Learned estimates of DFT results for materials that may not exist (not calculations).

Formula, Symmetry, Functional, Remark, Predicted band gap Eg [eV]
SnLa2Te5, "Pbam, no. 55", ML-GW (G₀W₀@HSE06), -, 0.2
Pr2Ti2O7, Fd-3m, ML-HSE06, 4f levels left out, 4.5
Rb3NpTl3Cl14, R3, ML-HSE06, -, 1.8
Y8Ge7SiO28, P1, ML-HSE06, -, 5.7